ML-r2SCAN meta-GGA predicts that La2Pd16Rh (space group R3m) has a resistivity scaling figure of merit ρλ for the best axis of 16.6 ×10⁻¹⁶ Ω m².
ML-r2SCAN meta-GGA gives Ba2RhCu3Ga4 (space group P-4m2) a resistivity scaling figure of merit ρλ for the best axis of 11.7 ×10⁻¹⁶ Ω m².
ML-r2SCAN meta-GGA gives Y6Mg9Cu2Ni (space group P-4m2) a resistivity scaling figure of merit ρλ for the best axis of 17.0 ×10⁻¹⁶ Ω m².
ML-r2SCAN+rVV10 predicts that Y3TiBi5 (space group P63/mcm) has a resistivity scaling figure of merit ρλ for the best axis of 17.7 ×10⁻¹⁶ Ω m².
ML-r2SCAN meta-GGA predicts that TaMo2Ga (space group P42/mmc) has a resistivity scaling figure of merit ρλ for the best axis of 18.4 ×10⁻¹⁶ Ω m².
ML-r2SCAN meta-GGA predicts that Ca2Ba4Ga3Sn (space group P-4m2) has a resistivity scaling figure of merit ρλ for the best axis of 41.1 ×10⁻¹⁶ Ω m².
ML-r2SCAN meta-GGA predicts that HfTiRh (space group I4mm) has a resistivity scaling figure of merit ρλ for the best axis of 12.2 ×10⁻¹⁶ Ω m².
ML-r2SCAN meta-GGA predicts that PdCu14Mg (space group Amm2) has a resistivity scaling figure of merit ρλ for the best axis of 9.1 ×10⁻¹⁶ Ω m².